Estimates, from a fitted model

Each compound, then its ML-estimated static dielectric constant
MgFeSiO4(OH) [P21/c] = 10.4
GdTiNbO6 = 31.4
SrTa4Ba4S12O3 = 30.3
Li$_2$MgTiTe$_4$ = 10.5
IF (iodine monofluoride) = 5.7
ReNiRuO$_6$ = 15.9
Ca$_6$LaIn$_3$S$_9$Br$_6$ = 12.7
Fe$_3$TeO$_6$ = 15.6
GdTaMnO$_6$ = 24.4
Ti$_{0.25}$Ge$_{0.25}$Zr$_{0.05}$Hf$_{0.2}$Sn$_{0.25}$O$_2$ = 22.9
MgCd$_2$O$_3$ = 15.2
Ru$_{0.25}$Si$_{0.25}$Hf$_{0.25}$Sn$_{0.21}$Ti$_{0.04}$O$_2$ = 12.1
Hf0.9Y0.1O1.943 [Fm-3m] = 29.8
K2ScBr3Cl2 = 6.7
SrTiF$_6$ (strontium hexafluorotitanate) = 8.9
PbSn$_{0.86}$Ti$_{0.14}$O$_3$ = 96
PbGe0.37Ti0.63O3 = 223
Eu$_{0.86}$Ca$_{0.14}$O = 23.6
PrFeP$_{0.3}$N$_{0.7}$O [P4/nmm] = 26.6
AsBaKO$_4$ = 10.8
TlI$_3$ (thallium triiodide) = 11.8
Be$_4$P$_6$S$_{19}$ = 5.8
BaVHO$_4$ = 10.2
TePbO4 = 26.1
Y$_{15}$LuSe$_{24}$ [C2] = 15.5
AgTa$_{0.87}$Nb$_{0.13}$O$_3$ = 346
MgAg$_2$F$_4$ = 7.4
Ba$_5$P$_{2.7}$Nb$_{1.3}$S$_{15}$ = 10.6
RbBiC2O6 = 10.8
Ba$_5$Ta$_2$Sb$_2$O$_{15}$ = 21.1
Rb$_2$Ge$_8$O$_{17}$ = 8.9
NaTaZnO4 = 14.0